Calculated results with some random noise added

When a defect pair of a Mg dopant on a Hf site and a W dopant on a Hf site in monoclinic HfO<sub>2</sub> is calculated with approximate HSE06 hybrid DFT, the triple acceptor level (2-/3-) above E<sub>v</sub> is 5.48 eV.